Surrogate-model predictions

C-type Sc2O3, substitutional C on the O sublattice next to interstitial Co by ML-HSE06 → binding energy (attraction positive) for C_O(0) + Co_i(+1) → C_O–Co_i(+1) 1.55 eV
rhombohedral LaAlO3, Cl at an O site beside As in place of one Al atom by ML-HSE06 → binding energy with the Fermi level at the conduction band's bottom 0.8 eV
litharge-type SnO, substitutional S on the O site directly beside N on the O sublattice by ML-HSE06 → binding energy (positive if they attract) (Fermi level at mid-gap) 0.02 eV
C in Fd-3m, beryllium replacing a carbon atom paired with an extra, interstitial lithium atom by ML-HSE06 → binding energy in the neutral charge state 6.39 eV
zinc-blende GaAs, Hf on the Ga sublattice adjacent to the Re-on-Ga substitution by ML-estimated HSE06 → pair binding energy (Hf_Ga(+1) + Re_Ga(+1) → Hf_Ga–Re_Ga(+2)) -0.12 eV
wurtzite GaN, F on N's site next to interstitial Be by ML-estimated HSE06 → binding energy (positive if they attract) (F_N(0) + Be_i(+2) + 2 e⁻ → F_N–Be_i(0)) 1.22 eV
beta-Si3N4, complex of Ti substituting for Si and Zn in place of one Si atom by ML-predicted HSE06 → complex binding energy for total charge -2 0.24 eV
wurtzite ZnO, Mg on Zn's site next to Te on O's site by ML-predicted HSE06 → pair binding energy for a Fermi level at the conduction band's bottom -0.11 eV
polar orthorhombic HfO2, P replacing an O atom beside an I atom occupying an O site by ML-estimated HSE06 → energy lowering upon pairing, I_O(+1) + P_O(-1) → I_O–P_O(0) 0.64 eV
β-Ga2O3, Zr at a site normally held by Ga paired with one Mn atom in an interstitial position at nearest-neighbour distance by ML-HSE06 → energy released by the reaction Zr_Ga(+1) + Mn_i(+2) → Zr_Ga–Mn_i(+3) -0.87 eV
zinc-blende SiGe, Si vacancy directly beside N occupying one Si site, an ordered alloy by ML-estimated HSE06 → energy lowering upon pairing, N_Si(+1) + v_Si(0) → N_Si–v_Si(+1) 0.49 eV
cubic BAs in F-43m, first-neighbour pair formed by the Ca_B substitutional defect and substitutional Br on the As site by surrogate HSE06 → binding energy with pair and constituents neutral 2.26 eV
bixbyite In2O3 in Ia-3, Be_In-N_O complex by surrogate HSE06 → binding energy of the +1 complex 2.08 eV
wurtzite AlN in P63mc, Fe on Al's site next to Y on Al's site by surrogate HSE06 → binding energy (positive if they attract) (Fermi level at the conduction band's bottom) 0.17 eV
Ge-I, Li interstitial next to the vanadium interstitial by ML-HSE06 hybrid DFT → pair binding energy (E_F = E_v + E_g/2, energy released on pairing) 0.1 eV
InGaZnO4 in P2/m, Ge on Zn's site next to P on Ga's site, an ordered alloy by ML-estimated HSE06 → binding energy (positive if they attract) (Ge_Zn(+2) + P_Ga(0) → Ge_Zn–P_Ga(+2)) 0.2 eV